Surrogate-model predictions

## Pm-3m TiRu(110) on P63/mmc TaS2(0001)
ML-estimated r²SCAN+rVV10 results
ideal work of separation: 2.64 J/m²

## Pm3̄m CoAl(100)/Im3̄ IrP₃(100) stack
ML-estimated r²SCAN+rVV10 results
remark: this method failed a lab check: work of separation
ideal work of separation: 4.89 J/m²

## Pm-3m LaSn3(111) on Im-3m Mo(111)
ML-estimated r²SCAN+rVV10 results
ideal work of separation: 2.82 J/m²

## P63/mmc Tl(0001) on 4H SiC(0001)A
ML-estimated r²SCAN+rVV10 results
remark: this method failed a lab check: work of separation
ideal work of separation: 1.91 J/m²

## Pm3̄m HoRh(111)/P6̄m2 WN(101̄2) stack
ML-estimated r²SCAN+rVV10 results
ideal work of separation: 4.16 J/m²

## Pm3̄m NiAl(110)/Fm3̄m ScSe(100) stack
ML-estimated r²SCAN+rVV10 results
ideal work of separation: 1.52 J/m²

## P6₃/mmc V₂AlC(0001)/R3̄m Pt₂Te₃(0001) stack
ML-estimated r²SCAN+rVV10 results
ideal work of separation: 2.29 J/m²

## R-3m Bi(0001) on Pnma Ni3B(010)
ML-estimated r²SCAN+rVV10 results
ideal work of separation: 2.11 J/m²

## Pm-3m HoRh(111) on P42/mnm TiO2(101)
ML-estimated r²SCAN+rVV10 results
remark: this method failed a lab check: work of separation
ideal work of separation: 2.07 J/m²

## Pm-3m YPt3(111) on R-3m Bi4Se3(0001)
ML-estimated r²SCAN+rVV10 results
ideal work of separation: 1.67 J/m²

## I4/mmm Gd₂BiO₂(001)/I4/mcm CuAl₂(211) stack
ML-estimated r²SCAN+rVV10 results
ideal work of separation: 2.07 J/m²

## Pm3̄m LuMg(111)/P6₃mc BeO(0001)A stack
ML-estimated r²SCAN+rVV10 results
remark: this method failed a lab check: work of separation
ideal work of separation: 2.72 J/m²

## Fm3̄m CoSi₂(111)/Pm3̄m LuPd(110) stack
ML-estimated r²SCAN+rVV10 results
ideal work of separation: 3.15 J/m²

## C2/m Ga₄GeO₈(001)/R3̄c AlF₃(011̄2) stack
ML-estimated r²SCAN+rVV10 results
ideal work of separation: 0.87 J/m²

## Fm3̄m NbC(100)/Pmn2₁ Cu₂HgSiS₄(110) stack
ML-estimated r²SCAN+rVV10 results
remark: this method failed a lab check: work of separation
ideal work of separation: 0.73 J/m²

## P4̄2₁c Pd₄S(110)/Fm3̄m SrSe(100) stack
ML-estimated r²SCAN+rVV10 results
remark: this method failed a lab check: work of separation
ideal work of separation: 1.49 J/m²

## Fd3̄m LiGa(110)/Pa3̄ MgSe₂(100) stack
ML-estimated r²SCAN+rVV10 results
remark: this method failed a lab check: work of separation
ideal work of separation: 1.62 J/m²

## Fm3̄m Pt(111)/Pm3̄m Ba₃SnO(100) stack
ML-estimated r²SCAN+rVV10 results
ideal work of separation: 2.66 J/m²

## Fm3̄m LaMg₃(110)/Fd3̄m SrPd₂(110) stack
ML-estimated r²SCAN+rVV10 results
ideal work of separation: 2.51 J/m²

## Pm3̄m ThTe(110)/Fm3̄m Co₂MnSi(110) stack
ML-estimated r²SCAN+rVV10 results
ideal work of separation: 2.84 J/m²

## P2₁/c As₂Se₃(010)/Imma BaPbO₃(121) stack
ML-estimated r²SCAN+rVV10 results
ideal work of separation: 0.71 J/m²

## Im-3m Ta(111) on I4/mmm MoSi2(001)
ML-estimated r²SCAN+rVV10 results
ideal work of separation: 4.64 J/m²

## Fm3̄m ScSe(100)/Imm2 Cu₂SnTe₃(121) stack
ML-estimated r²SCAN+rVV10 results
ideal work of separation: 0.83 J/m²

## Cmcm YGe₃(001)/Pm3̄n Mo₃Ge(111) stack
ML-estimated r²SCAN+rVV10 results
ideal work of separation: 3.49 J/m²